Surrogate-model predictions

ML-estimated HSE06 predicts that a nearest-neighbor pair of a cobalt interstitial and carbon in place of one oxygen atom in monoclinic ZrO2 (P21/c) has an energy released by the reaction C_O(-2) + Co_i(0) → C_O–Co_i(-2) of 0.61 eV.

ML-estimated HSE06 predicts that the nearest-neighbour pair of Fe at an interstitial site and one Ta atom in place of a host Zr atom in HfZrO4 (Pc) (an ordered alloy) has a binding energy (attraction positive) for Ta_Zr(-1) + Fe_i(0) → Ta_Zr–Fe_i(-1) of 0.6 eV.